compound	space group	method	interband ε2 at 0.5 eV
tetragonal AgB2Ir2	I4/mmm, tetragonal	ML-DFT (r2SCAN)	13.4
monoclinic Ca2Mg2Sn	C2/c, monoclinic	ML-DFT (r2SCAN)	50
orthorhombic Al8MnPt2	Immm, orthorhombic	ML-DFT (r2SCAN)	44.2
SrRuGa6	R3m	ML-DFT (r2SCAN)	64
cubic GaMgNi3	Pm-3m, cubic	ML-DFT (r2SCAN)	46
monoclinic Ag7Mg7MoPt9	Cm, monoclinic	ML-DFT (r2SCAN)	93
cubic CaN4Ti	F-43m, cubic	ML-DFT (r2SCAN)	24.7
orthorhombic BaLaRh6Sb5Ta	Cmm2, orthorhombic	ML-r²SCAN+rVV10	36.2
tetragonal Ge4Mn4O5Sc4V2	I4/mmm, tetragonal	ML-DFT (r2SCAN)	18.7
orthorhombic AgIr3Sc4Sr4V4	Pca2_1, orthorhombic	ML-DFT (r2SCAN)	50
cubic AuCaIrY	F-43m, cubic	ML-DFT (r2SCAN)	33.0
tetragonal CoNi4Zn5	P4/mmm, tetragonal	ML-DFT (r2SCAN)	55
BaPtIn2Al	I4mm	ML-DFT (r2SCAN)	33.3
CaYGa4	Immm	ML-DFT (r2SCAN)	25.6
tetragonal Mg12NbPt2Se9	P4_2/nnm, tetragonal	ML-DFT (r2SCAN)	5.2
tetragonal InLaTi	P4/nmm, tetragonal	ML-DFT (r2SCAN)	37.1
trigonal Hf3MnRu3SnTi2	P-3m1, trigonal	ML-DFT (r2SCAN)	46
SrPt2InGe	P21/m	ML-DFT (r2SCAN)	76
rhombohedral Ca4SbTe8Y3	R-3m, rhombohedral	ML-r²SCAN+rVV10	2.44
tetragonal Ag5SrY4	P4/mmm, tetragonal	ML-DFT (r2SCAN)	86
monoclinic Ga5La4Pd2	P2/m, monoclinic	ML-DFT (r2SCAN)	87
Ce5Zn2BPdPt4	P2	ML-DFT (r2SCAN)	76
rhombohedral Ag3LaPt8	R3m, rhombohedral	ML-DFT (r2SCAN)	85
orthorhombic Ge4LiSi2Ti2	Cmmm, orthorhombic	ML-DFT (r2SCAN)	43.8
LiTa2Co	Pc	ML-DFT (r2SCAN)	64
Ca2Ga3Zn5	P-4m2	ML-DFT (r2SCAN)	58
cubic Cr5LiS8	F-43m, cubic	ML-DFT (r2SCAN)	12.2
CrPd5Ag4	C2	ML-DFT (r2SCAN)	82
Sc15Zn5In4Mo16	P-42m	ML-DFT (r2SCAN)	72
tetragonal Ag2BiIr6Pt12Sb3	P4/mmm, tetragonal	ML-DFT (r2SCAN)	78
Ni2Nb9Te6	P-62m	ML-DFT (r2SCAN)	36.1
monoclinic Mg2Ni3Zn7	P2/m, monoclinic	ML-DFT (r2SCAN)	93